Compound & Method & Electron injection barrier [eV] \\
\hline
Ni (111)/SiC (10$\bar{1}$0) (4H type) interface & ML-r²SCAN+rVV10 with HSE06 band edges & 1.76 \\